Machine-learning estimates (not calculations):

At the ML-DFT-r2SCAN level, a neutral Nb vacancy in InNbO4 (Cmc21) (Nb-rich) shows an E$_{f}$ of 14.5 eV.
According to ML-DFT-r2SCAN, the Co$_{2}$FeV(211) surface (Fm$\bar{3}$m) has a r²SCAN adsorption energy of OH of -1.7 eV.